# Output of a DFT surrogate for real and hypothetical materials

Q: What does an ML model of a learned potential give for amorphous Al0.54Si0.46O1.22N0.34?
A: The ρ is 2.74 g/cm3.

Q: What does an ML model of a learned potential give for amorphous Ga40Ta6Se38Te16?
A: The ρ is 4.94 g/cm3.

Q: What does an ML model of a learned potential give for amorphous SiO2–Al2O3–TiO2 (70.1 mol% SiO2, 13 mol% Al2O3, 16.9 mol% TiO2)?
A: The ρ is 2.41 g/cm3.

Task: estimate the ML model of a learned potential result for amorphous SiO2–Al2O3–MgO–ZrO2 (50.9 mol% SiO2, 24.2 mol% Al2O3, 14.9 mol% MgO, 9.9 mol% ZrO2).
Answer: ρ 2.78 g/cm3

Task: estimate the ML model of a learned potential result for amorphous Se70Ge21Si9.
Answer: ρ 3.62 g/cm3

Task: estimate the ML model of a learned potential result for amorphous Se61Ge26Sb13.
Answer: ρ 4.54 g/cm3

Q: What does an ML model of a learned potential give for amorphous As57Te43?
A: The ρ is 5.25 g/cm3.

Task: estimate the ML model of a learned potential result for amorphous Se51As22S27.
Answer: ρ 3.63 g/cm3

Task: estimate the ML model of a learned potential result for amorphous Ga53Te31S9Si7.
Answer: ρ 4.75 g/cm3

Q: What does an ML model of a learned potential give for amorphous Si70Ti30 oxide?
A: The ρ is 2.53 g/cm3.

Task: estimate the ML model of a learned potential result for amorphous SiO2–HfO2–Al2O3 (64 mol% SiO2, 34.5 mol% HfO2, 1.5 mol% Al2O3).
Answer: ρ 3.55 g/cm3

Task: estimate the ML model of a learned potential result for amorphous La35S34Ge25Sb6.
Answer: ρ 5.29 g/cm3